Learned estimates of DFT results (not simulated directly)

1. Ga2SnPd10Au3 (P2/c, No. 13): ML-r²SCAN (remark: probably metallic, and in good metals electrons carry most of the heat) κ_min 0.697 W/(m·K)
2. CaMn2ZnNiF11 (P4_2nm, No. 102): ML-r2SCAN+U linear pressure coefficient of E_g -23 meV/GPa